- diamond(110) covered by Sc$_3$FeC$_4$: ML-r2SCAN with HSE06 band edges (remark: this method failed a lab check) electron barrier 4.3 eV
- amorphous Sb$_{26}$Se$_{10}$Te$_{64}$: ML-r2SCAN+rVV10 (remark: a learned potential made the glass) density 5.8 g/cm³
- Na$_2$CrGaSe$_4$O$_{16}$ (P-1, no. 2): ML-DFT (r2SCAN) mean electron effective mass 1.7 m_e
- TaNb$_4$Mo$_3$(112) surface (P4/mmm, no. 123): ML-DFT (r2SCAN) work function 4.4 eV
- Fm-3m SrO(100) on P-3m1 Ba3MgNb2O9(01-11): ML-r2SCAN+rVV10 with HSE06 band edges valence offset (film less substrate) 0.4 eV
- cubic HgF$_2$(111) covered by cubic Rb$_2$S(111): ML-r2SCAN+rVV10 with HSE06 band edges valence offset (film less substrate) 2.3 eV
- Ni3SbTe (Pmc21): ML-DFT (r2SCAN) estimated band gap 0.0 eV
- RbZnAuS$_2$ (Cmme, no. 67): ML-r2SCAN+rVV10 mean electron effective mass 0.4 m_e
- elemental tin (I4$_1$/amd, no. 141), dilute limit of Nb doping: ML-DFT (r2SCAN) heat of solution from its element 1.6 eV
- Mn$_3$S$_4$ (P6$_3$/m, no. 176): ML-DFT (r2SCAN) shear modulus 22 GPa
- Zr (P63/mmc), dilute Ru solute: ML-DFT (r2SCAN) heat of solution from its element 0.4 eV
- Sr$_3$AlWN$_5$(100) surface (P2$_1$, no. 4), from the bulk band edges: ML-DFT (r2SCAN) ionization energy 2.8 eV
- MgTaPt$_2$ (Pmm2, no. 25): ML-DFT (r2SCAN) plasma frequency 5.4 eV
- Hf3ZrO8 (P1), Ta on Hf's site: ML-DD-RSH-CAM (remark: further charges may be stable) transition level above valence band (0/-1) 5.7 eV
- Ta$_4$GeC$_2$N(11-20) surface (P-6m2, no. 187): ML-DFT (r2SCAN) surface energy 2.2 J/m2
- two-layer ScAgP$_2$S$_6$: ML-r2SCAN+rVV10 (remark: this method failed a lab check) work of separation 0.24 J/m²
- SrTh$_2$Mg$_2$Ni$_{15}$ (R-3m, no. 166): ML-DFT (r2SCAN) bulk modulus 137 GPa
- CaBi$_2$ZrS$_6$ (P2$_1$/m, no. 11), H interstitial: an ML model of the study of a defect (r2SCAN+rVV10, against HSE06's band edges) (remark: further charges may be stable) defect's formation energy in mid-gap, under the growth that favours it 0.8 eV
- CSe (P23, no. 195): ML-r2SCAN and r2SCAN+rVV10 electronic permittivity 4.3
- MgHg$_3$Te$_4$ (P-43m, no. 215), F substitutional on Te: ML-hybrid DFT (HSE06) (remark: further charges may be stable) transition level above valence band (+1/0) 0.8 eV
- AlN(000-1) covered by NiGe: ML-DFT (r2SCAN) interface energy 2.2 J/m²
- CuSiPd$_9$Pt$_5$ (R3m, no. 160): ML-DFT (r2SCAN) plasma frequency 4.4 eV
- amorphous B$_8$Nb$_{35}$Ti$_{57}$: ML-DFT (r2SCAN) (remark: a learned potential made the glass; the modulus is about 15% above a fully relaxed glass's) Young's modulus 98 GPa
- 1L ZrSe$_2$ on a Sb(01-12) electrode: ML-r2SCAN+rVV10 unrelaxed work of separation 0.4 J/m²